# Properties predicted by machine learning for possibly hypothetical materials

ML-r2SCAN+U shifted to the HSE06 gap run on Ba6Sr4Hf2Zr3Mn5O30 (No. 166) finished: static refractive index n(0) = 2.19
ML-r2SCAN+U shifted to the HSE06 gap run on FeVO3 (No. 63) finished: static refractive index n(0) = 2.23
ML-r2SCAN+U shifted to the HSE06 gap run on BaCa2FeSi2O9 (No. 5) finished: static refractive index n(0) = 1.97
ML-r2SCAN shifted to the HSE06 gap run on ScZnPO (No. 166) finished: static refractive index n(0) = 2.89
ML-r2SCAN shifted to the HSE06 gap run on Ge2O3Cl2 (No. 2) finished: static refractive index n(0) = 1.79
ML-r2SCAN+U shifted to the HSE06 gap run on Li7GaCr6O14 (R-3) finished: static refractive index n(0) = 1.98
ML-r2SCAN shifted to the HSE06 gap run on Y2BiInO7 (No. 2) finished: static refractive index n(0) = 2.10
ML-r2SCAN shifted to the HSE06 gap run on Li3FeCr2O6 (No. 12) finished: static refractive index n(0) = 2.06
ML-r2SCAN shifted to the HSE06 gap run on RbLa(CO3)2 (No. 15) finished: static refractive index n(0) = 1.64
ML-r2SCAN shifted to the HSE06 gap run on Rb2TaO3F (No. 87) finished: static refractive index n(0) = 1.69
ML-r2SCAN shifted to the HSE06 gap run on TlLa2FeO6 (No. 146) finished: static refractive index n(0) = 2.24
ML-r2SCAN+rVV10 shifted to the HSE06 gap run on KCsBeBr4 (P21/m) finished: static refractive index n(0) = 1.72
ML-r2SCAN+U+rVV10 shifted to the HSE06 gap run on V3SH7 (No. 166) finished: static refractive index n(0) = 3.14
ML-r2SCAN shifted to the HSE06 gap run on Rb2H2Cl3F (No. 42) finished: static refractive index n(0) = 1.542
ML-r2SCAN shifted to the HSE06 gap run on CsAg2FeF6 (No. 148) finished: static refractive index n(0) = 1.563
ML-r2SCAN+rVV10 shifted to the HSE06 gap run on AlSiSe (No. 166) finished: static refractive index n(0) = 2.71